# Learned estimates of DFT results (not simulated directly)

Within ML-r2SCAN+rVV10 with HSE06 band edges, DyCl3(001) with a cubic CdS(111)A overlayer (remark: 4f levels left out) is found to have a valence band step from DyCl3 to CdS of 2.60 eV.
glassy GaMgOxNy (Ga:Mg = 85:15, O:N = 79:21) was studied in ML-HSE06 hybrid DFT (remark: a learned potential made the glass), where its estimated E_gap (incl. tail states) equals 3.34 eV.
Within ML-r2SCAN meta-GGA, WMg in contact with a-ZrO2 (remark: a learned potential made the glass) is found to have an unrelaxed work of adhesion of 2.18 J m⁻².
Within ML-r2SCAN+rVV10, a Nb(110)/BaSe(100) stack (remark: this method failed a lab check) is found to have a work of interfacial separation of 1.11 J m⁻².
Within ML-HSE06 hybrid DFT, O-site N (NO) in MgCa2BaSi2O8 (space group P-3, no. 147) (remark: further charges may be stable) is found to have a (0/-1) CTL above the VBM of 2.52 eV.
a CaF2(111)/InF3(01-12) stack was studied in ML-r2SCAN+rVV10 (remark: this method failed a lab check), where its work of interfacial separation equals 0.88 J m⁻².
Within ML-r2SCAN meta-GGA, MgSrF4 (space group P2_1/c, no. 14) is found to have a conduction-band effective mass of 0.54 mₑ.
Within ML-HSE06 hybrid DFT, Mg5O4I2 (space group Ibam) is found to have an estimated bandgap of 3.91 eV.
Sn7Pt2Ba3 (space group Cmmm, no. 65) was studied in ML-r2SCAN meta-GGA, where its estimated bandgap equals 0.00 eV.
The Ba vacancy (VBa) in Ta2Ba3S8 (space group P2_1/m, no. 11) was studied in ML-r2SCAN+rVV10 with HSE06 band edges (remark: further charges may be stable), where its (+1/0) CTL above the VBM equals 0.45 eV.
Sb-site Si (SiSb) in Ag3SbSe2S2 (space group C2, no. 5) was studied in ML-HSE06 hybrid DFT (remark: further charges may be stable), where its (0/-1) CTL above the VBM equals 0.07 eV.
GaSiTe (space group R-3m, no. 166) was studied in ML-DD-RSH-CAM with spin-orbit coupling, where its estimated bandgap equals 1.20 eV.
Within ML-DFT (PBEsol), Y7SnN7 (space group R3) is found to have a ρ(300 K) of 44.7 uOhm cm.
non-crystalline Mn0.42Hf0.27C0.31 was studied in ML-r2SCAN meta-GGA (remark: a learned potential made the glass), where its mass density equals 9.46 g/cc.
Within ML-r2SCAN with HSE06's shift, amorphous Ge20Sn18B5Te57 (remark: a learned potential made the glass; this method failed a lab check) is found to have an estimated optical band gap (Tauc) of 0.43 eV.
Ir4Sn13Ag18Al4 (space group Fm-3m, no. 225) was studied in ML-r2SCAN meta-GGA, where its plasma frequency equals 3.40 eV.